Machine-learning estimates for materials that may not exist.

1. ZrWTeO8 (P2), (110)-oriented surface, from the bulk band edges: ML-DFT (r2SCAN) E_vac − E_VBM 8.79 eV
2. Mg4Sb2O (I4/mmm), (101)-oriented surface, from the bulk band edges: ML-hybrid DFT (HSE06) E_vac − E_VBM 3.82 eV
3. Ge0.03Si0.14Te0.28Se0.55 glass: ML-r2SCAN+D3 (remark: a learned potential made the glass) ΔE_form -0.15 eV atom⁻¹
4. Nd6WO12 (R-3), single Nd ↔ W site swap, charge: 0: ML-DFT (r2SCAN) energy cost of swapping two nearby atoms 1.94 eV
5. SiO2 with a Zr3Pt overlayer: ML-DFT (r2SCAN) (remark: a learned potential made the glass) unrelaxed work of separation 2.80 J/m2
6. Sr2FeO4 (P2_1/c), (100)-oriented surface, from the bulk band edges: ML-r2SCAN+U E_vac − E_VBM 4.00 eV
7. Ti on Cd2SeTe(110): ML-DFT (r2SCAN) interfacial energy -0.35 J/m2
8. palladium monotelluride (P6_3/mmc): ML-r2SCAN, quasi-harmonic to first order r2SCAN-calculated average linear thermal expansivity at T = 300 K 14.9 10⁻⁶/K
9. Ga0.4375Al0.5625Sb–GaSb0.8125As0.1875 heterointerface on GaSb(001): ML-HSE06 with spin–orbit coupling (remark: this method failed a lab check) valence band offset of the first layer with respect to the second layer -0.22 eV
10. AlHfBaOxNy glass (Al:Hf:Ba = 84:11:5, O:N = 68:32): ML-r2SCAN+rVV10 (remark: a learned potential made the glass) tensile modulus 163 GPa
11. Ga0.2Se0.34S0.46 glass: an ML model of a learned potential mass density 3.39 g/cm³
12. ZrO2 with a crystalline WPbN2 overlayer, with 4.5 interfacial O atoms per nm²: ML-DFT (r2SCAN) (remark: a learned potential made the glass) unrelaxed work of separation 3.21 J/m2